# Predictions of a model fitted to DFT for real and hypothetical materials (not calculations)

ML-r2SCAN+rVV10 gives amorphous In–Sn–Ge–Zr–O (15.4 at.% In, 10.1 at.% Sn, 6.5 at.% Ge, 3.9 at.% Zr and 64.1 at.% O) (remark: a learned potential made the glass) a Young's modulus (Y) of 110 GPa. ML-r2SCAN+rVV10 predicts that amorphous Te–Al–O (25.8 at.% Te, 9.1 at.% Al and 65.2 at.% O) (remark: a learned potential made the glass) has a Young's modulus (Y) of 51.2 GPa. ML-r2SCAN+rVV10 predicts that amorphous Fe56Nb44 oxide (remark: a learned potential made the glass) has a Young's modulus (Y) of 81 GPa. ML-r2SCAN+rVV10 predicts that amorphous Sn70Al17Co13 oxide (remark: a learned potential made the glass) has a Young's modulus (Y) of 134 GPa. ML-r2SCAN+rVV10 predicts that amorphous Al49Hf38Ba13 oxide (remark: a learned potential made the glass) has a Young's modulus (Y) of 117 GPa. ML-r2SCAN+rVV10 predicts that amorphous Ta–Ti–Ge–O (14.5 at.% Ta, 8.7 at.% Ti, 7.7 at.% Ge and 69.1 at.% O) (remark: a learned potential made the glass) has a Young's modulus (Y) of 85 GPa. ML-r2SCAN+rVV10 gives amorphous Si68Mg32 oxynitride with 50% N (remark: a learned potential made the glass) a Young's modulus (Y) of 156 GPa. ML-r2SCAN+rVV10 gives amorphous Ge2Zr4Te94 (remark: a learned potential made the glass) a Young's modulus (Y) of 19.4 GPa.